Estimates, from a fitted model

ML-estimated polycrystalline shear modulus [GPa]:
Mn4LaGe: 49
GePtS: 79
AlAgHg2Se4: 16
Sm4ScNi: 18
Zn2SnH2Se5: 15
Al6P: 40
hexagonal SnTi2Si (space group P63/mmc): 63
MgBO4: 69
ScPr2K5O7: 27
NiLiF3: 45
SnCu5: 45
RbClCu5P2O10: 33
Zr2Lu2O7: 90
F3RbSr: 22
Si3SnTe4: 16
Zr1.3Ni2Sn1.7: 67
InBiTe (space group P4/nmm): 16
Cu7Ir: 54
Ba0.92Ni4Sb8.49Sn3.51: 43
Fe2GaB2: 100
La2Ga0.85C2.175: 42
MnAl0.9Cr0.1F5: 43
YNi4: 63
DySm3I9Cl3: 10